Calculated results with some random noise added

- α-aluminum(III) oxide, Cl–Hf defect pair (Cl_O–Hf_Al): approximate DFT-HSE06 (remark: Cl_O–Hf_Al(0) has rearranged away from the named sites; the host may rearrange around Cl_O–Hf_Al(0)) donor ionization energy (+/0) 1.86 eV